- Co8Pd23Cu (space group P4/mmm): ML-r2SCAN meta-GGA formation energy per atom 0.0 eV/atom
- Tl2Mg12Ba12Te13Se13 (space group P1), (111) surface: ML-r2SCAN meta-GGA surface energy γ 0.4 J m-2
- Al4P3 (space group Cmcm), pair of P_Al and Al_P antisite defects, charge: 0: ML-r2SCAN meta-GGA site-exchange energy for two neighboring atoms 2.6 eV
- Ge15As48Te31Se6 glass: ML-r2SCAN with HSE06's shift (remark: a learned potential made the glass; this method failed a lab check) predicted optical gap E_opt from Tauc extrapolation 0.7 eV
- In0.125Al0.6875Ga0.1875N/In0.125Al0.625Ga0.25N heterojunction on GaN(0001): ML-HSE06+SOC (remark: this method failed a lab check) valence band offset of the first layer with respect to the second layer -0.1 eV
- RbKSn2O3 (space group P213), O monovacancy: ML-HSE06 hybrid DFT (remark: further charges may be stable) (0/-) CTL above the VBM 2.1 eV
- Al0.89Si0.11O0.478N0.718 glass: ML-r2SCAN with HSE06's shift (remark: a learned potential made the glass; this method failed a lab check) predicted optical gap E_opt from Tauc extrapolation 4.3 eV
- HgMgTe (Hg fraction 0.5)/Hg0.375Cd0.625S0.25Te0.75 heterojunction on CdTe(001): ML-HSE06+SOC (remark: this method failed a lab check) valence band offset of the first layer with respect to the second layer -0.2 eV
- amorphous Ti0.7Hf0.3O2 on InP: ML-r2SCAN with hybrid band edges (remark: a learned potential made the glass; this method failed a lab check) conduction band discontinuity (insulator relative to the semiconductor) 1.5 eV
- C12H16Cl2O2 (space group P21/c): ML-r2SCAN+rVV10 formation energy per atom -0.2 eV/atom
- Ba3Sc2Bi4 (space group C2/m), Bi self-interstitial, Δμ at the growth limit of lowest defect ΔH_f: ML-r2SCAN+rVV10 with HSE06 band edges (remark: further charges may be stable) formation energy for E_F in the middle of the band gap 1.1 eV
- In0.0625Ga0.9375As0.5P0.5/In0.25Al0.375Ga0.375As0.375P0.625 heterojunction on GaAs(001): ML-HSE06+SOC (remark: this method failed a lab check) conduction band offset of the second layer with respect to the first layer 0.0 eV
- rhombohedral CuAlO2(01-12)/tetragonal LaOF(101) interface: ML-r2SCAN+rVV10 with HSE06 band edges valence band offset of the film with respect to the substrate 1.8 eV
- (110)-oriented Ti2V2O9 surface (space group C2/c), from the bulk band edges: ML-r2SCAN meta-GGA VBM depth below vacuum 8.4 eV
- (131)-oriented SrGa2B2Se7 surface (space group Cmcm): an ML model of the study of adsorption in HSE06+D4 (starting from r2SCAN's structures) ΔE_F* (HSE06+D4) -0.3 eV
- Nb(110) deposited on MgF2(100) (rutile structure): ML-r2SCAN+rVV10 with HSE06 band edges n-type Schottky barrier height 2.5 eV
- CaAl5 (space group Cmcm), neutral Al vacancy, Al-rich: ML-r2SCAN+rVV10 E_form 0.5 eV
- BiCd2AsO6 (space group P1), (110) surface: ML-r2SCAN+rVV10 surface energy γ 0.9 J m-2
- InGaAs (In fraction 0.8125)/GaAsSb (Sb fraction 0.75) heterojunction on In0.6875Al0.3125As(001): ML-HSE06+SOC (remark: this method failed a lab check) conduction band offset of the second layer with respect to the first layer 0.7 eV
- vanadium dioxide fluoride (VO2F) (space group Cc): ML-r2SCAN meta-GGA electronic contribution to the dielectric constant from r2SCAN 4.8
- In0.625Al0.3125Ga0.0625P/SiGe (Ge fraction 0.21875) heterojunction on GaAs(110): ML-HSE06+SOC (remark: this method failed a lab check) valence band offset of the first layer with respect to the second layer -0.6 eV
- MgZr2Ga4Ni4Rh (space group Cmcm): ML-r2SCAN meta-GGA plasma frequency ω_p 3.3 eV
- Fe3OF5 (space group C2/m): ML-r2SCAN and HSE06 ε(0) 8
- Mo3Si–InAlAs2(001) interface: ML-r2SCAN meta-GGA specific interfacial energy 1.5 J m-2
- amorphous Si61Sr39 oxide: an ML model of a learned potential mass density 3.2 g/cm3
- non-crystalline Ni68W24Hf8: ML-r2SCAN meta-GGA (remark: a learned potential made the glass; the modulus is about 15% above a fully relaxed glass's) Young's modulus E 155 GPa
- In0.5Ga0.5As0.9375P0.0625/Al0.1875Ga0.8125As0.375P0.625 heterojunction on InP(001): ML-HSE06+SOC (remark: this method failed a lab check) conduction band offset of the second layer with respect to the first layer 0.5 eV
- Ge35As5Se60 glass: ML-r2SCAN+D3 (remark: a learned potential made the glass) predicted band gap (tail states excluded) 1.6 eV
- Al0.47Si0.41Ta0.12O1.111N0.476 glass: ML-r2SCAN meta-GGA (remark: a learned potential made the glass) predicted electronic gap counting tail states 2.9 eV
- CaRuAsF (space group P4/nmm): ML-r2SCAN meta-GGA ρ(300 K) 37 μΩ-cm
- β-(In0.125Ga0.875)2O3/β-(Al0.375Ga0.625)2O3 heterojunction on β-Al1.5In0.5O3(−201): an ML model of a dielectric-dependent hybrid+SOC (remark: this method failed a lab check) valence band offset of the first layer with respect to the second layer 0.2 eV
- amorphous Hf38Ta25W23Al14 oxide: ML-r2SCAN meta-GGA (remark: a learned potential made the glass) static dielectric constant 14